Estimates for ideal, clean interfaces

With ML-r2SCAN+rVV10, we obtain for the LaRh2(111)/Pt2Si(101) interface a work of separation of 2.87 J/m².
Calculations on the interface between V(110) and Mo5Si3(101) with ML-r2SCAN+rVV10 (remark: this method has passed no lab check, and failed one on pairs that react) yield a work of separation of 5.16 J/m².
Calculations on the HgIn(10-14)/ScVO4(110) interface with ML-r2SCAN+rVV10 (remark: this method failed a lab check: work of separation) yield a work of separation of 0.53 J/m².
With ML-r2SCAN+rVV10, we obtain for P4/nmm ZrS(001) on Fm-3m Pb(100) a work of separation of 0.69 J/m².
Calculations on the Mo2N(001)/Ti3AlC(100) interface with ML-r2SCAN+rVV10 yield a work of separation of 5.09 J/m².
With ML-r2SCAN+rVV10, we obtain for the Sb2AsS2(20-1)/La2TiO5(001) interface a work of separation of 0.73 J/m².
Calculations on the Pd(110)/RbSmO2(10-14) interface with ML-r2SCAN+rVV10 (remark: this method failed a lab check: work of separation) yield a work of separation of 1.47 J/m².
Calculations on the Ru(0001)/Hf3Te2(001) interface with ML-r2SCAN+rVV10 yield a work of separation of 1.53 J/m².
Calculations on the Ru(0001)/Th3N4(0001) interface with ML-r2SCAN+rVV10 (remark: this method failed a lab check: work of separation) yield a work of separation of 2.1 J/m².
Calculations on Pnma Ir2Si(001) on Pna21 ZnSiN2(100) with ML-r2SCAN+rVV10 (remark: this method failed a lab check: work of separation) yield a work of separation of 2.29 J/m².
With ML-r2SCAN+rVV10, we obtain for the interface between Ga(010) and Li2O(110) (remark: this method failed a lab check: a work of adhesion's change between two substrates) a work of separation of 0.87 J/m².
With ML-r2SCAN+rVV10, we obtain for the IrSi(011)/Ta2GaC(0001) interface a work of separation of 4.52 J/m².
Calculations on the interface between Re(0001) and TiSi-terminated Ti5Si3(10−11) with ML-r2SCAN+rVV10 (remark: this method has passed no lab check, and failed one on pairs that react) yield a work of separation of 3.97 J/m².
Calculations on Fm-3m HfN(100) on Pna21 ZnSiN2(010) with ML-r2SCAN+rVV10 (remark: this method failed a lab check: work of separation) yield a work of separation of 2.03 J/m².
Calculations on the Rh(110)/MgPd(100) interface with ML-r2SCAN+rVV10 yield a work of separation of 3.35 J/m².
Calculations on the Y2C3(100)/Na(100) interface with ML-r2SCAN+rVV10 yield a work of separation of 0.79 J/m².